According to ML-r²SCAN with HSE06 band edges, fluorine substituting for oxygen (F$_\text{O}$) in orthorhombic O4 V1 Y1 (Cmcm, no. 63) (remark: further charges may be stable) has a transition level above valence band (+1/0) of 3.41 eV.
At the ML-HSE06 level, tin substituting for indium (Sn$_\text{In}$) in orthorhombic Ga4 In1 Sb5 (Imm2, no. 44) (remark: further charges may be stable) shows a transition level above valence band (+1/0) of 0.68 eV.
At the ML-DD-RSH-CAM level, a phosphorus vacancy (V$_\text{P}$) in tetragonal P2 Sr1 Zn2 (I4/mmm, no. 139) (remark: further charges may be stable) shows a transition level above valence band (+1/0) of 0.95 eV.
At the ML-HSE06 level, carbon substituting for sulfur (C$_\text{S}$) in monoclinic Ge2 S1 Se1 (P2$_1$/m, no. 11) (remark: further charges may be stable) shows a transition level above valence band (+1/0) of 0.20 eV.
At the ML-DD-RSH-CAM level, La on Ca's site in Ca3ZrSi2O9 (P21/c) (remark: further charges may be stable) shows a transition level above valence band (+1/0) of 6.85 eV.
At the ML-HSE06 level, aluminum substituting for magnesium (Al$_\text{Mg}$) in rhombohedral Ge1 Mg1 O3 (R-3, no. 148) (remark: further charges may be stable) shows a transition level above valence band (+1/0) of 5.77 eV.
According to ML-r²SCAN+rVV10 with HSE06 band edges, Fe on Mg's site in MgCdSe2 (P-4m2) (remark: further charges may be stable) has a transition level above valence band (+1/0) of 0.99 eV.
According to ML-r²SCAN with HSE06 band edges, aluminum substituting for gallium (Al$_\text{Ga}$) in rhombohedral Ga2 S3 (R-3c, no. 167) (remark: further charges may be stable) has a transition level above valence band (+1/0) of 0.04 eV.
According to ML-HSE06, selenium substituting for antimony (Se$_\text{Sb}$) in orthorhombic Ga1 Mg2 N4 Sb1 (Pmn2$_1$, no. 31) (remark: further charges may be stable) has a transition level above valence band (+1/0) of 2.43 eV.
According to ML-DD-RSH-CAM, nitrogen substituting for oxygen (N$_\text{O}$) in orthorhombic B4 O7 Sn1 (Pmn2$_1$, no. 31) (remark: further charges may be stable) has a transition level above valence band (+1/0) of 0.56 eV.
According to ML-DD-RSH-CAM, interstitial I in Rb2CdI4 (Cmmm) (remark: further charges may be stable) has a transition level above valence band (+1/0) of 2.15 eV.
According to ML-r²SCAN with HSE06 band edges, aluminum substituting for magnesium (Al$_\text{Mg}$) in cubic Be3 Ca9 Mg4 O16 (Im-3, no. 204) (remark: further charges may be stable) has a transition level above valence band (+1/0) of 5.10 eV.
At the ML-r²SCAN with HSE06 band edges level, a terbium-on-copper substitution in sulvanite-type Cu3Se4V (remark: further charges may be stable; 4f levels left out) shows a transition level above valence band (+1/0) of 0.97 eV.
According to ML-HSE06, phosphorus substituting for silicon (P$_\text{Si}$) in wurtzite-stannite Cu$_2$CdSiSe$_4$ (remark: further charges may be stable) has a transition level above valence band (+1/0) of 1.14 eV.
At the ML-r²SCAN with HSE06 band edges level, bromine substituting for oxygen (Br$_\text{O}$) in trigonal Cs1 Ho1 K2 O8 P2 (P-3m1, no. 164) (remark: further charges may be stable; 4f levels left out) shows a transition level above valence band (+1/0) of 4.10 eV.
At the ML-r²SCAN with HSE06 band edges level, niobium substituting for hafnium (Nb$_\text{Hf}$) in tetragonal Hf2 O5 Se2 Y2 (I4/mmm, no. 139) (remark: further charges may be stable) shows a transition level above valence band (+1/0) of 1.47 eV.
At the ML-DD-RSH-CAM level, P on O's site in AgSnO(AsO4) (C2/c) (remark: further charges may be stable) shows a transition level above valence band (+1/0) of 1.93 eV.
At the ML-r²SCAN with HSE06 band edges level, a native lutetium interstitial (Lu$_\text{i}$) in monoclinic Lu1 O4 P1 (C2/c, no. 15) (remark: further charges may be stable) shows a transition level above valence band (+1/0) of 5.82 eV.
According to ML-HSE06, Er on Zn's site in Zn5SeS4 (I-4m2) (remark: further charges may be stable; 4f levels left out) has a transition level above valence band (+1/0) of 3.04 eV.
At the ML-HSE06 level, chlorine substituting for oxygen (Cl$_\text{O}$) in trigonal Ca2 O3 Sr1 (P-3m1, no. 164) (remark: further charges may be stable) shows a transition level above valence band (+1/0) of 5.06 eV.
At the ML-HSE06 level, a native arsenic interstitial (As$_\text{i}$) in cubic Al1 As1 (F-43m, no. 216) (remark: further charges may be stable) shows a transition level above valence band (+1/0) of 0.91 eV.
At the ML-HSE06 level, a nitrogen vacancy (V$_\text{N}$) in hexagonal In1 Li1 N1 (P-6m2, no. 187) (remark: further charges may be stable) shows a transition level above valence band (+1/0) of 1.09 eV.
At the ML-DD-RSH-CAM level, P vacancy in Ba2MgC6O6P6 (R-3) (remark: further charges may be stable) shows a transition level above valence band (+1/0) of 2.40 eV.
According to ML-HSE06, fluorine substituting for oxygen (F$_\text{O}$) in triclinic Ca2 O10 Si2 Sn1 Ti1 (P-1, no. 2) (remark: further charges may be stable) has a transition level above valence band (+1/0) of 3.94 eV.